Q: What does ML-HSE06 + SOC give for In0.5Ga0.5As/In0.1875Al0.8125As0.5625Sb0.4375 on InAs(001) (remark: this method failed a lab check)?
A: The valence band offset Ev(In0.5Ga0.5As) − Ev(In0.1875Al0.8125As0.5625Sb0.4375) is 0.13 eV.

Task: estimate the ML-HSE06 + SOC result for InxAl1−xN (x = 0.0625)/GaN, (0001) orientation, at the in-plane lattice constant of ZnO (remark: this method failed a lab check).
Answer: valence band offset Ev(In0.0625Al0.9375N) − Ev(GaN) -0.47 eV